Surrogate-model predictions

Calculations on Mo2N(001) on a LuNiSb(110) substrate with ML-r2SCAN+rVV10 (remark: this method failed a lab check: work of separation) yield an ideal work of separation (W_sep) of 2.4 J/m².
Calculations on TbHg(111) on a PdCu3(110) substrate with ML-r2SCAN+rVV10 yield an ideal work of separation (W_sep) of 3.05 J/m².
With ML-r2SCAN+rVV10, we obtain for Zr3Si(100) on a Sr3Ti2O7(001) substrate (remark: this method failed a lab check: work of separation) an ideal work of separation (W_sep) of 2.09 J/m².
With ML-r2SCAN+rVV10, we obtain for F-43m AlSb(100) on Fddd Ag2SeO4(011) an ideal work of separation (W_sep) of 1.57 J/m².
Calculations on Nb6C5(11-1) on a fcc Co(100) substrate with ML-r2SCAN+rVV10 yield an ideal work of separation (W_sep) of 3.4 J/m².
Calculations on Ru7B3(10-10) on a Ni3Sn4(20-1) substrate with ML-r2SCAN+rVV10 yield an ideal work of separation (W_sep) of 3.34 J/m².
With ML-r2SCAN+rVV10, we obtain for fcc Co(110) on a LaMg3(110) substrate an ideal work of separation (W_sep) of 2.97 J/m².
Calculations on Nb2AlC(0001) on a NbIr(110) substrate with ML-r2SCAN+rVV10 yield an ideal work of separation (W_sep) of 5.38 J/m².
With ML-r2SCAN+rVV10, we obtain for Co2FeAl(110) on a LuPd(110) substrate an ideal work of separation (W_sep) of 3.17 J/m².
With ML-r2SCAN+rVV10, we obtain for TiSb2(110) on a hexagonal Co(0001) substrate an ideal work of separation (W_sep) of 2.93 J/m².
With ML-r2SCAN+rVV10, we obtain for SnO2(110) on a Ca3SnO(110) substrate an ideal work of separation (W_sep) of 2.04 J/m².
Calculations on ZnSe(110) on a ScVO4(101) substrate with ML-r2SCAN+rVV10 yield an ideal work of separation (W_sep) of 0.47 J/m².
With ML-r2SCAN+rVV10, we obtain for Fm-3m NbC(100) on P42/mnm CrO2(100) an ideal work of separation (W_sep) of 1.66 J/m².
With ML-r2SCAN+rVV10, we obtain for P63/mmc MgMoN2(10-10) on R-3c InF3(01-12) an ideal work of separation (W_sep) of 1.67 J/m².
Calculations on Mg2GeO4(110) on a Sc2Te3(001) substrate with ML-r2SCAN+rVV10 yield an ideal work of separation (W_sep) of 1.45 J/m².
With ML-r2SCAN+rVV10, we obtain for Yb(110) on a Ba2SnO4(001) substrate (remark: this method failed a lab check: work of separation) an ideal work of separation (W_sep) of 0.72 J/m².
With ML-r2SCAN+rVV10, we obtain for Pm-3m ScPd3(110) on Fm-3m Cu(100) an ideal work of separation (W_sep) of 3.26 J/m².
Calculations on cubic ZnS(110) on a CuBSe2(101) substrate with ML-r2SCAN+rVV10 yield an ideal work of separation (W_sep) of 0.51 J/m².
Calculations on HfMo2(100) on a CaO(100) substrate with ML-r2SCAN+rVV10 (remark: this method failed a lab check: work of separation) yield an ideal work of separation (W_sep) of 1.49 J/m².
With ML-r2SCAN+rVV10, we obtain for Ti3AlC(100) on a KCuO2(010) substrate (remark: this method failed a lab check: work of separation) an ideal work of separation (W_sep) of 0.55 J/m².
With ML-r2SCAN+rVV10, we obtain for Tc(10-11) on an YTaO4(001) substrate (remark: this method failed a lab check: work of separation) an ideal work of separation (W_sep) of 1.89 J/m².
With ML-r2SCAN+rVV10, we obtain for Sn(110) on a ZrRh3(100) substrate an ideal work of separation (W_sep) of 3.65 J/m².
Calculations on La(001) on Nb-ended Nb2AlC(0001) (211 MAX structure) with ML-r2SCAN+rVV10 (remark: this method has passed no lab check, and failed one on pairs that react) yield a separation work of 2.89 J/m².
Calculations on P63/m Ti3Se4(10-10) on Pm-3n V3Sb(110) with ML-r2SCAN+rVV10 yield an ideal work of separation (W_sep) of 2.93 J/m².
With ML-r2SCAN+rVV10, we obtain for Pa-3 PdSb2(100) on P4/mmm Sr2Nb5O9(001) an ideal work of separation (W_sep) of 1.12 J/m².
Calculations on YPt3(110) on an AuI(001) substrate with ML-r2SCAN+rVV10 (remark: this method failed a lab check: work of separation) yield an ideal work of separation (W_sep) of 1.06 J/m².
With ML-r2SCAN+rVV10, we obtain for R-3 La4Ti3O12(0001) on Fm-3m Ar(111) an ideal work of separation (W_sep) of 0.17 J/m².
With ML-r2SCAN+rVV10, we obtain for TiO(201) on a LaS(100) substrate an ideal work of separation (W_sep) of 1.6 J/m².
With ML-r2SCAN+rVV10, we obtain for P63mc MgTe(10-10) on F-43m AlP(111)A an ideal work of separation (W_sep) of 0.63 J/m².
Calculations on P-421c Pd4S(100) on Pm-3m HfRu(110) with ML-r2SCAN+rVV10 yield an ideal work of separation (W_sep) of 4.45 J/m².
With ML-r2SCAN+rVV10, we obtain for LaS(100) on a Ba2ZnAs2(010) substrate (remark: this method failed a lab check: work of separation) an ideal work of separation (W_sep) of 0.58 J/m².
With ML-r2SCAN+rVV10, we obtain for ZrC(100) on a ZrB2(10-11) substrate an ideal work of separation (W_sep) of 2.75 J/m².